Values estimated by a neural network for materials that may not exist (not simulated directly).

[ML-r²SCAN+rVV10] Ir2SeSF2 in P63/m, at 300 K: phononic thermal diffusivity = 5.7 mm²/s
[ML-DFT-r2SCAN] CuNiV2 in P4/mmm: cohesive energy with SOC = 4.47 eV atom⁻¹
[ML-DFT-r2SCAN] Ba2YRh4In3 in P4/nbm: ε′(633 nm) = -1.3
[ML-DFT-r2SCAN] Ta2SrN4 in Cc: average ħω_LO = 60.8 meV
[ML-DFT-r2SCAN] Pt4Ni7Te in Immm: energetic preference for ferromagnetism over the lowest-lying alternative ordering = 6 meV per magnetic atom
[ML-DFT-r2SCAN] PtMgLa in Cmcm: reflectivity for light of wavelength 550 nm = 56.6 %
[ML-r²SCAN+rVV10] Pt2AlTe4 in Fd-3m: Θ_D = 174 K
[ML-DFT-r2SCAN] N2H9InV2O8 in Fdd2, Va_H⁰ defect, H-rich: ΔM_net = 1.01 Bohr magnetons
[ML-DFT-HSE06] YSm2LiTe5 in Cmc21 (remark: 4f levels left out): estimated direct band gap = 1.07 eV
[ML-DFT-r2SCAN] IrRu2Cr in P-6m2: cohesive energy = 5.87 eV atom⁻¹
[ML-DFT-HSE06] IrP3O9 in P-1: below-gap reflectance = 0.0578
[ML-r²SCAN + spin-orbit coupling] Pb2Ag3Si3Cl6 in Pna21: spin splitting Δ_CB = 28.7 meV